A fitted model's guesses (not simulated directly):

Calculations on the SnP₃/3C-SiC (001) interface with ML-r2SCAN with HSE06 band edges (remark: this method failed a lab check) yield an electron barrier of 0.1 eV. With ML-r2SCAN with HSE06 band edges, we obtain for the GdSi/4H-SiC (0001) interface (remark: this method failed a lab check; 4f levels left out) an electron barrier of 1.0 eV. Calculations on RhBi on ZnO(10-10) with ML-r2SCAN with HSE06 band edges (remark: this method failed a lab check) yield an electron barrier of 0.1 eV. Calculations on the ScRu/BeTe (001) interface with ML-r2SCAN with HSE06 band edges (remark: this method failed a lab check) yield an electron barrier of 1.6 eV. With ML-r2SCAN with HSE06 band edges, we obtain for the HfRh₃/ZnS (001) interface (remark: this method failed a lab check) an electron barrier of 1.0 eV. With ML-r2SCAN with HSE06 band edges, we obtain for the VRh/Ga₂AsSb (001) interface (remark: this method failed a lab check) an electron barrier of 0.1 eV. With ML-r2SCAN with HSE06 band edges, we obtain for the Y₂C/AlN (0001) interface (remark: this method failed a lab check) an electron barrier of 2.6 eV. With ML-r2SCAN with HSE06 band edges, we obtain for the VSn₂/SiGe (001) interface (remark: this method failed a lab check) an electron barrier of 0.8 eV. With ML-r2SCAN with HSE06 band edges, we obtain for TaMoN on GaN(0001) (remark: this method failed a lab check) an electron barrier of 0.6 eV. With ML-r2SCAN with HSE06 band edges, we obtain for the PtGa₂/6H-SiC (000-1) interface (remark: this method failed a lab check) an electron barrier of 1.2 eV. Calculations on ZrGe on AlGaN2(10-10) with ML-r2SCAN with HSE06 band edges (remark: this method failed a lab check) yield an electron barrier of 1.6 eV. Calculations on the ScCu/Ga₂AsSb (001) interface with ML-r2SCAN with HSE06 band edges (remark: this method failed a lab check) yield an electron barrier of -0.2 eV. Calculations on the TiNi/4H-SiC (0001) interface with ML-r2SCAN with HSE06 band edges (remark: this method failed a lab check) yield an electron barrier of 1.1 eV. Calculations on V3Si on SiGe(001) with ML-r2SCAN with HSE06 band edges (remark: this method failed a lab check) yield an electron barrier of 0.6 eV. Calculations on HfAl3 on InP(001) with ML-r2SCAN with HSE06 band edges (remark: this method failed a lab check) yield an electron barrier of 0.2 eV. With ML-r2SCAN with HSE06 band edges, we obtain for the ScNiSi/AlP (001) interface (remark: this method failed a lab check) an electron barrier of 0.4 eV. With ML-r2SCAN with HSE06 band edges, we obtain for PdPb2 on CdZnTe2(001) (remark: this method failed a lab check) an electron barrier of 0.7 eV. With ML-r2SCAN with HSE06 band edges, we obtain for Cd on AlGaSb2(001) (remark: this method failed a lab check) an electron barrier of 0.7 eV. With ML-r2SCAN with HSE06 band edges, we obtain for the NbC/Si (110) interface (remark: this method failed a lab check) an electron barrier of 0.4 eV. Calculations on the Ni₂In₃/ZnO (10-10) interface with ML-r2SCAN with HSE06 band edges (remark: this method failed a lab check) yield an electron barrier of 0.1 eV. Calculations on the YZn₃/6H-SiC (000-1) interface with ML-r2SCAN with HSE06 band edges (remark: this method failed a lab check) yield an electron barrier of 1.9 eV. With ML-r2SCAN with HSE06 band edges, we obtain for the RuGa/ZnO (0001) interface (remark: this method failed a lab check) an electron barrier of -0.2 eV. With ML-r2SCAN with HSE06 band edges, we obtain for the Nb₃Os/c-BN (001) interface (remark: this method failed a lab check) an electron barrier of 3.4 eV. With ML-r2SCAN with HSE06 band edges, we obtain for LaSi2 on BAs(110) (remark: this method failed a lab check) an electron barrier of 1.6 eV.